Properties predicted by machine learning for possibly hypothetical materials.

| formula | space group | theory | constant-volume specific heat capacity at 298 K [J/(g K)] |
|---|---|---|---|
| BCr2S6Tl | P2_1/m | ML-r2SCAN | 0.410 |
| Cu5Ir2S3Sc7Si2 | P3m1 | ML-r2SCAN | 0.373 |
| Nd2O2S (neodymium oxysulfide) | P-3m1 | ML-r2SCAN | 0.304 |
| Ag2CdGeS3Te | Cm | ML-r2SCAN+rVV10 | 0.297 |